Estimates for ideal, clean interfaces

{"formula": "orthorhombic SrSi6N8 (100) covered by cubic GaN (110)", "xc": "estimated r²SCAN+rVV10", "separation work [J/m^2]": 1.66}
{"formula": "orthorhombic SrZrO3 (010) covered by tetragonal LaSF (001)", "xc": "estimated r²SCAN+rVV10", "separation work [J/m^2]": 1.2}
{"formula": "rhombohedral RbHoO2 (10-11) covered by tetragonal TaNi2 (001)", "xc": "estimated r²SCAN+rVV10", "remark": "this method failed a lab check: work of separation", "separation work [J/m^2]": 0.7}
{"formula": "cubic LaNi2 (111) covered by hexagonal SrAg5 (0001)", "xc": "estimated r²SCAN+rVV10", "separation work [J/m^2]": 1.94}
{"formula": "P43212 ZnP2(001) on Fm-3m SrO(100)", "xc": "estimated r²SCAN+rVV10", "separation work [J/m^2]": 0.71}
{"formula": "cubic DyH2 (111) covered by rhombohedral Sb (01-15)", "xc": "estimated r²SCAN+rVV10", "separation work [J/m^2]": 1.05}
{"formula": "cubic Cu (111) covered by hexagonal ZrTe (10-11)", "xc": "estimated r²SCAN+rVV10", "separation work [J/m^2]": 2.51}
{"formula": "P63/mmc Ti(0001) on P21/c Bi2O3(10-1)", "xc": "estimated r²SCAN+rVV10", "remark": "this method failed a lab check: work of separation", "separation work [J/m^2]": 3.86}
{"formula": "P42/mnm SnO2(100) on Pn-3m Ag2O(110)", "xc": "estimated r²SCAN+rVV10", "separation work [J/m^2]": 1.31}
{"formula": "cubic YIr2 (111) covered by cubic NiSi2 (110)", "xc": "estimated r²SCAN+rVV10", "separation work [J/m^2]": 3.44}
{"formula": "tetragonal TaMoN (001) covered by tetragonal MnIr (112)", "xc": "estimated r²SCAN+rVV10", "separation work [J/m^2]": 2.51}
{"formula": "cubic MgO (100) covered by tetragonal GeO2 (110)", "xc": "estimated r²SCAN+rVV10", "separation work [J/m^2]": 0.89}